CaHfO3/SrSnO3 on KNbO3(001) by an ML model of a dielectric-dependent hybrid + spin-orbit coupling (remark: this method failed a lab check) → CBO (SrSnO$_3$ − CaHfO$_3$) -2.50 eV
Sr$_x$Pb$_{1-x}$TiO$_3$ (x = 0.5)/BaTiO$_3$ heterojunction on NdScO$_3$(001) by an ML model of a dielectric-dependent hybrid + spin-orbit coupling (remark: this method failed a lab check) → CBO (BaTiO$_3$ − Sr$_{0.5}$Pb$_{0.5}$TiO$_3$) -0.15 eV
AgNbO$_3$/Ba$_x$Sr$_{1-x}$TiO$_3$ (x = 0.5) heterojunction on CaZr$_{0.75}$Ti$_{0.25}$O$_3$(001) by an ML model of a dielectric-dependent hybrid + spin-orbit coupling (remark: this method failed a lab check) → CBO (Ba$_{0.5}$Sr$_{0.5}$TiO$_3$ − AgNbO$_3$) 0.54 eV
K$_x$Na$_{1-x}$TaO$_3$ (x = 0.5)/La$_x$Y$_{1-x}$ScO$_3$ (x = 0.5) heterojunction on SrSn$_{0.5}$Ti$_{0.5}$O$_3$(001) by an ML model of a dielectric-dependent hybrid + spin-orbit coupling (remark: this method failed a lab check) → CBO (La$_{0.5}$Y$_{0.5}$ScO$_3$ − K$_{0.5}$Na$_{0.5}$TaO$_3$) 2.55 eV
KNbO$_3$/NaTa$_x$Sb$_{1-x}$O$_3$ (x = 0.5) heterojunction on YLuO$_3$(001) by an ML model of a dielectric-dependent hybrid + spin-orbit coupling (remark: this method failed a lab check) → CBO (NaTa$_{0.5}$Sb$_{0.5}$O$_3$ − KNbO$_3$) 1.30 eV
La$_x$Y$_{1-x}$InO$_3$ (x = 0.5)/BaTiO$_3$ heterojunction on PbHfO$_3$(001) by an ML model of a dielectric-dependent hybrid + spin-orbit coupling (remark: this method failed a lab check) → CBO (BaTiO$_3$ − La$_{0.5}$Y$_{0.5}$InO$_3$) -1.42 eV
CaZr$_x$Ti$_{1-x}$O$_3$ (x = 0.75)/KTa$_x$Nb$_{1-x}$O$_3$ (x = 0.75) heterojunction on LSAT(001) by an ML model of a dielectric-dependent hybrid + spin-orbit coupling (remark: this method failed a lab check) → CBO (KTa$_{0.75}$Nb$_{0.25}$O$_3$ − CaZr$_{0.75}$Ti$_{0.25}$O$_3$) -1.45 eV
PbZrO$_3$/Sr$_x$Pb$_{1-x}$SnO$_3$ (x = 0.5) heterojunction on PbSnO$_3$(001) by an ML model of a dielectric-dependent hybrid + spin-orbit coupling (remark: this method failed a lab check) → CBO (Sr$_{0.5}$Pb$_{0.5}$SnO$_3$ − PbZrO$_3$) -0.64 eV